Surrogate-model predictions

## m-HfO2, complex of substitutional Ag on the Hf sublattice and C replacing a Hf atom
surrogate HSE06 results
fixed-charge binding energy for Ag_Hf(-2) + C_Hf(0) → Ag_Hf–C_Hf(-2): 1.21 eV

## hafnon, HfSiO4, interstitial Na beside a F atom occupying an O site
surrogate HSE06 results
binding energy of the neutral pair: 3.11 eV

## zinc-blende ZnSe, nearest-neighbor pair of a Te atom occupying a Se site and substitutional Li on the Zn sublattice
ML-HSE06 results
remark: shallow levels aren't counted
transition level for +1/-1 relative to the VBM: 0.54 eV

## zinc-blende InP (F-43m), nearest-neighbour configuration of a single Al atom replacing In and substitutional Si on the P site
estimated HSE06 results
complex binding energy, Al_In(0) + Si_P(-1) + h⁺ → Al_In–Si_P(0): 0.06 eV

## wurtzite AlN, Mn substituting for Al next to an O atom at an interstitial site
estimated HSE06 results
remark: shallow levels aren't counted
-1/-2 charge-state transition energy above the VBM: 3.43 eV

## monoclinic ZrO2 (P21/c), Cl_i defect and the Zr interstitial on neighbouring sites
ML-HSE06 results
remark: shallow levels aren't counted
energy of the +5/+4 transition above the valence band top: 1.77 eV

## SiGe, ordered as zinc blende (the real alloy is random), Re interstitial with charge +1
estimated HSE06 results
diffusion barrier: 1.57 eV

## 2H-WSe2 (P63/mmc), Hf on W's site next to interstitial Cu
surrogate HSE06 results
remark: shallow levels aren't counted
ε(0/-1) referenced to the valence band edge: 0.21 eV

## cubic diamond (C), single O interstitial with Sn on the C sublattice as its nearest neighbour
surrogate HSE06 results
remark: shallow levels aren't counted
ε(0/-2) above the valence band maximum: 3.8 eV

## cubic GaAs, single Zr atom replacing Ga next to an empty As lattice site
ML-predicted HSE06 results
binding energy for Zr_Ga(+1) + v_As(-1) + e⁻ → Zr_Ga–v_As(-1): 1.15 eV

## Al2O3, Pt in interstitial configuration [+1], θ-phase
estimated r2SCAN results
hopping barrier for long-range diffusion: 0.63 eV

## BN (P63/mmc), interstitial Cr diffusion, hexagonal, charge 0
ML-predicted r2SCAN results
activation energy for migration: 0.34 eV

## GeO2, interstitial Sb atom [+5], rutile
ML-predicted HSE06 results
migration barrier: 2.1 eV

## zircon (ZrSiO4), Ca_Zr-C_i pair
ML-estimated HSE06 results
energy gain upon Ca_Zr(-2) + C_i(+2) → Ca_Zr–C_i(0): 2.36 eV

## germanium, Ge vacancy paired with a single Mn interstitial at nearest-neighbour distance
estimated HSE06 results
binding energy of the pair in charge state 0: 2.44 eV

## SiC, I in interstitial configuration in charge state +1, 4H
ML-estimated HSE06 results
energy barrier for diffusion (excluding formation): 1.7 eV